compound, space group, case, method, remark, result
ZrCu2P, "I41/amd, No. 141", "neutral vacant copper site (VCu), Cu-rich conditions", ML-r2SCAN, -, E_f 0.53 eV
Na4SnGe2Se6, "C2, No. 5", -, ML-r2SCAN+rVV10, -, rigidity modulus 16.4 GPa
Cu3SbTe3, "Pnma, No. 62", -, ML-HSE06, -, predicted bandgap energy 0.79 eV
bilayer Ba2CuO2Br2, -, -, ML-r2SCAN+rVV10, this method failed a lab check, work of separation 0.301 J/m^2